A fitted model's guesses for materials that may not exist.

Task: estimate the ML-HSE06+SOC result for the In0.75Al0.25As/GaSb heterojunction on AlSb(001).
Answer: estimated Eg(In0.75Al0.25As) 0.474 eV

Q: What does ML-HSE06+SOC give for the Si0.28125Ge0.71875/Ge heterojunction on Si0.5Ge0.5(001)?
A: The estimated Eg(Si0.28125Ge0.71875) is 0.87 eV.

Q: What does ML-HSE06+SOC give for In0.3125Ga0.6875N/AlAs on AlN(10−10)?
A: The estimated Eg(In0.3125Ga0.6875N) is 1.81 eV.

Task: estimate the ML-HSE06+SOC result for the In0.9375Ga0.0625P/AlAs heterojunction on InAs(001).
Answer: estimated Eg(In0.9375Ga0.0625P) 0.92 eV

Task: estimate the ML-HSE06+SOC result for In0.5Al0.5As0.5Sb0.5/In0.625Ga0.375As on GaAs(001).
Answer: estimated Eg(In0.5Al0.5As0.5Sb0.5) 0.79 eV

Task: estimate the ML-HSE06+SOC result for the InAs0.1875P0.75Sb0.0625/In0.625Al0.375P0.5Sb0.5 heterojunction on InP(110).
Answer: estimated Eg(InAs0.1875P0.75Sb0.0625) 0.95 eV

Task: estimate the ML-HSE06+SOC result for the CdSe/Al0.0625Ga0.9375Sb heterojunction on InP(001).
Answer: estimated Eg(CdSe) 1.29 eV

Q: What does ML-HSE06+SOC give for the Hg0.25Zn0.75S0.125Te0.875/InAs0.75Sb0.25 heterojunction on GaAs(001)?
A: The estimated Eg(Hg0.25Zn0.75S0.125Te0.875) is 1.07 eV.

Q: What does ML-HSE06+SOC give for In0.375Al0.0625Ga0.5625P/In0.25Al0.5Ga0.25As0.9375Sb0.0625 on Zn0.4375Mg0.5625S(110)?
A: The estimated Eg(In0.375Al0.0625Ga0.5625P) is 2.03 eV.

Task: estimate the ML-HSE06+SOC result for the MgSe0.25Te0.75/In0.625Ga0.375Sb heterojunction on GaSb(001).
Answer: estimated Eg(MgSe0.25Te0.75) 2.69 eV

Task: estimate the ML-HSE06+SOC result for the GaAs/In0.3125Al0.6875As heterojunction on Si0.0625Ge0.9375(001).
Answer: estimated Eg(GaAs) 1.26 eV

Task: estimate the ML-HSE06+SOC result for the Al0.8125Ga0.1875Sb/GaSb heterojunction on InAs(001).
Answer: estimated Eg(Al0.8125Ga0.1875Sb) 1.33 eV

Q: What does ML-HSE06+SOC give for In0.4375Al0.5625As/In0.875Ga0.125P on InP(001)?
A: The estimated Eg(In0.4375Al0.5625As) is 1.53 eV.

Task: estimate the ML-HSE06+SOC result for the ZnSe/GaP0.5625Sb0.4375 heterojunction on GaAs(110).
Answer: estimated Eg(ZnSe) 2.33 eV

Q: What does ML-HSE06+SOC give for the InP/Ga0.9375Al0.0625As0.9375P0.0625 heterojunction on InP(001)?
A: The estimated Eg(InP) is 1.39 eV.

Q: What does ML-HSE06+SOC give for the Sn/Si0.96875Sn0.03125 heterojunction on Ge(110)?
A: The estimated Eg(Sn) is 0.310 eV.

Q: What does ML-HSE06+SOC give for the In0.25Al0.5625Ga0.1875N/In0.125Al0.5625Ga0.3125N heterojunction on GaN(0001)?
A: The estimated Eg(In0.25Al0.5625Ga0.1875N) is 3.19 eV.

Task: estimate the ML-HSE06+SOC result for the InAs/In0.375Ga0.625As0.75P0.25 heterojunction on InP(001).
Answer: estimated Eg(InAs) 0.326 eV

Task: estimate the ML-HSE06+SOC result for the In0.5625Ga0.4375As/In0.625Al0.125Ga0.25As heterojunction on AlAs0.25Sb0.75(001).
Answer: estimated Eg(In0.5625Ga0.4375As) 0.340 eV

Task: estimate the ML-HSE06+SOC result for the InP/In0.0625Al0.4375Ga0.5As0.5Sb0.5 heterojunction on AlAs0.55Sb0.45(001).
Answer: estimated Eg(InP) 1.37 eV

Task: estimate the ML-HSE06+SOC result for Si0.875Sn0.125/Si0.90625Sn0.09375 on Si0.15625Ge0.84375(001).
Answer: estimated Eg(Si0.875Sn0.125) 0.73 eV

Q: What does ML-HSE06+SOC give for the Al0.875Ga0.125As0.5625P0.4375/Si0.40625Ge0.59375 heterojunction on Ge(001)?
A: The estimated Eg(Al0.875Ga0.125As0.5625P0.4375) is 1.76 eV.

Q: What does ML-HSE06+SOC give for the In0.375Al0.625As/In0.6875Ga0.3125P heterojunction on InP(001)?
A: The estimated Eg(In0.375Al0.625As) is 1.62 eV.

Task: estimate the ML-HSE06+SOC result for the In0.0625Al0.9375As0.6875P0.3125/ZnS0.3125Se0.5Te0.1875 heterojunction on GaAs(001).
Answer: estimated Eg(In0.0625Al0.9375As0.6875P0.3125) 1.98 eV

Q: What does ML-HSE06+SOC give for the In0.25Ga0.75As0.4375P0.5625/GaAs heterojunction on GaAs(001)?
A: The estimated Eg(In0.25Ga0.75As0.4375P0.5625) is 1.60 eV.

Q: What does ML-HSE06+SOC give for the In0.8125Ga0.1875As/Al0.375Ga0.625Sb heterojunction on In0.625Al0.375As(001)?
A: The estimated Eg(In0.8125Ga0.1875As) is 0.404 eV.

Task: estimate the ML-HSE06+SOC result for Hg0.1875Cd0.8125Se0.875Te0.125/In0.6875Al0.0625Ga0.25As on Al0.8125Ga0.1875Sb(001).
Answer: estimated Eg(Hg0.1875Cd0.8125Se0.875Te0.125) 0.84 eV

Task: estimate the ML-HSE06+SOC result for InAs0.1875P0.3125Sb0.5/CdSe on AlSb(001).
Answer: estimated Eg(InAs0.1875P0.3125Sb0.5) 0.268 eV

Task: estimate the ML-HSE06+SOC result for the GaAs0.125Sb0.875/GaAs0.375P0.625 heterojunction on GaAs(001).
Answer: estimated Eg(GaAs0.125Sb0.875) 0.518 eV

Task: estimate the ML-HSE06+SOC result for the Zn0.0625Cd0.9375Se/ZnS0.1875Te0.8125 heterojunction on InP(001).
Answer: estimated Eg(Zn0.0625Cd0.9375Se) 1.36 eV

Task: estimate the ML-HSE06+SOC result for the Si0.15625Ge0.71875Sn0.125/Si0.25Ge0.75 heterojunction on Ge(110).
Answer: estimated Eg(Si0.15625Ge0.71875Sn0.125) 0.529 eV

Q: What does ML-HSE06+SOC give for the In0.6875Ga0.3125As/InAs0.25P0.75 heterojunction on In0.0625Al0.75Ga0.1875As(110)?
A: The estimated Eg(In0.6875Ga0.3125As) is 0.526 eV.